Surrogate-model predictions

{"compound": "P4/mbm Hf3Si2(111) on Fm-3m AgCl(100)", "method": "ML-estimated r²SCAN+rVV10", "remark": "this method failed a lab check: work of separation", "ideal work of separation [J m-2]": 2.14}
{"compound": "Fd-3m YRh2(110) on Fd-3m LaRh2(110)", "method": "ML-estimated r²SCAN+rVV10", "ideal work of separation [J m-2]": 4.27}
{"compound": "gold(111)–vanadium nitride (110) (rock salt structure) interface", "method": "ML-estimated r²SCAN+rVV10", "remark": "this method has passed no lab check, and failed one on pairs that react", "ideal work of separation [J m-2]": 2.08}
{"compound": "CoGa3(100) on a hexagonal carbon(0001) substrate", "method": "ML-estimated r²SCAN+rVV10", "ideal work of separation [J m-2]": 0.31}
{"compound": "niobium disilicide (10-10) on a copper dialuminide (101) substrate", "method": "ML-estimated r²SCAN+rVV10", "ideal work of separation [J m-2]": 2.94}
{"compound": "CaO2H2(0001) on a sodium bismuthate (0001) substrate", "method": "ML-estimated r²SCAN+rVV10", "ideal work of separation [J m-2]": 0.59}
{"compound": "F-43m Li2AgSb(110) on Pn-3m SiC2N4(110)", "method": "ML-estimated r²SCAN+rVV10", "ideal work of separation [J m-2]": 0.79}
{"compound": "hexagonal molybdenum disulfide (0001) on a tin(IV) fluoride (001) substrate", "method": "ML-estimated r²SCAN+rVV10", "ideal work of separation [J m-2]": 0.2}
{"compound": "VIr3(100) on a mercuric fluoride (110) substrate", "method": "ML-estimated r²SCAN+rVV10", "remark": "this method failed a lab check: work of separation", "ideal work of separation [J m-2]": 3.43}
{"compound": "Zr3Te(100) on a zirconium silicon sulfide (001) substrate", "method": "ML-estimated r²SCAN+rVV10", "ideal work of separation [J m-2]": 1.76}
{"compound": "calcium iodide (0001) on a thallium bromide (110) substrate", "method": "ML-estimated r²SCAN+rVV10", "ideal work of separation [J m-2]": 0.21}
{"compound": "thorium(100) on a Ta2Se(001) substrate", "method": "ML-estimated r²SCAN+rVV10", "ideal work of separation [J m-2]": 1.4}
{"compound": "hafnium carbide (100) on a niobium digermanide (10-10) substrate", "method": "ML-estimated r²SCAN+rVV10", "ideal work of separation [J m-2]": 2.45}
{"compound": "P63/mmc Cd(10-10) on Cmcm Zr3AlN(010)", "method": "ML-estimated r²SCAN+rVV10", "ideal work of separation [J m-2]": 2.81}
{"compound": "InGaSb2(001) [zincblende (100)] on an orthorhombic perovskite barium titanate (100) substrate", "method": "ML-estimated r²SCAN+rVV10", "ideal work of separation [J m-2]": 0.73}
{"compound": "beryllium telluride (100) on a silver zinc tin sulfide (001) substrate", "method": "ML-estimated r²SCAN+rVV10", "ideal work of separation [J m-2]": 1.6}
{"compound": "Cu3Au(100) on a zirconium nitride (100) substrate", "method": "ML-estimated r²SCAN+rVV10", "ideal work of separation [J m-2]": 2.42}
{"compound": "RbErS2(0001) on a Ba2ZnN2(101) substrate", "method": "ML-estimated r²SCAN+rVV10", "ideal work of separation [J m-2]": 0.9}
{"compound": "rhodium(111)–Si-terminated pentatungsten trisilicide (110) (W5Si3 structure) interface", "method": "ML-estimated r²SCAN+rVV10", "remark": "this method has passed no lab check, and failed one on pairs that react", "ideal work of separation [J m-2]": 4.7}
{"compound": "I41md TaP(103) on Pm-3m LaSn3(110)", "method": "ML-estimated r²SCAN+rVV10", "ideal work of separation [J m-2]": 1.56}
{"compound": "calcium(111)–zirconia(100) (polar orthorhombic hafnia structure) interface", "method": "ML-estimated r²SCAN+rVV10", "remark": "this method failed a lab check: a work of adhesion's change between two substrates", "ideal work of separation [J m-2]": 1.68}
{"compound": "niobium diboride (11-20) on a RbPrSe2(10-11) substrate", "method": "ML-estimated r²SCAN+rVV10", "remark": "this method failed a lab check: work of separation", "ideal work of separation [J m-2]": 0.8}
{"compound": "indium(001) on a Ca3AsN(100) substrate", "method": "ML-estimated r²SCAN+rVV10", "remark": "this method failed a lab check: work of separation", "ideal work of separation [J m-2]": 1.03}
{"compound": "Cu3Au(111)–hafnium oxide (101) (tetragonal zirconia structure) interface", "method": "ML-estimated r²SCAN+rVV10", "remark": "this method failed a lab check: a work of adhesion's change between two substrates", "ideal work of separation [J m-2]": 0.83}